# A fitted model's guesses (not calculations)

With ML-r²SCAN+rVV10, we obtain for melt-quenched amorphous Si21Sb19Se60 (remark: a learned potential made the glass) a Young's modulus E of 15.0 GPa.
Calculations on amorphous Ca71Al29 oxide with ML-r²SCAN+rVV10 (remark: a learned potential made the glass) yield a Young's modulus E of 81 GPa.
Calculations on melt-quenched amorphous (TeO2)0.71(B2O3)0.174(Ta2O5)0.116 with ML-r²SCAN+rVV10 (remark: a learned potential made the glass) yield a Young's modulus E of 54 GPa.
With ML-r²SCAN+rVV10, we obtain for melt-quenched amorphous (In2O3)0.402(ZnO)0.485(Ga2O3)0.114 (remark: a learned potential made the glass) a Young's modulus E of 104 GPa.
With ML-r²SCAN+rVV10, we obtain for amorphous C64Co36 at 2.266 g/cm³ (remark: a learned potential made the glass) a Young's modulus E of 215 GPa.
With ML-r²SCAN+rVV10, we obtain for amorphous Zn59Si35Ba6 oxide (remark: a learned potential made the glass) a Young's modulus E of 74 GPa.
Calculations on amorphous La44Zr34Al22 oxide with ML-r²SCAN+rVV10 (remark: a learned potential made the glass) yield a Young's modulus E of 103 GPa.
With ML-r²SCAN+rVV10, we obtain for melt-quenched amorphous (Al2O3)0.85(K2O)0.15 (remark: a learned potential made the glass) a Young's modulus E of 108 GPa.
With ML-r²SCAN+rVV10, we obtain for amorphous C55N18B19Si8 at 2.261 g/cm³ (remark: a learned potential made the glass) a Young's modulus E of 215 GPa.
With ML-r²SCAN, we obtain for a-Mg68Zr17Fe15 (remark: a learned potential made the glass; the modulus is about 15% above a fully relaxed glass's) a Young's modulus E of 51.4 GPa.
Calculations on melt-quenched amorphous (Ta2O5)0.392(Ga2O3)0.208(SiO2)0.4 with ML-r²SCAN+rVV10 (remark: a learned potential made the glass) yield a Young's modulus E of 77 GPa.
Calculations on melt-quenched amorphous Ge22Sb47Se31 with ML-r²SCAN+rVV10 (remark: a learned potential made the glass) yield a Young's modulus E of 30.4 GPa.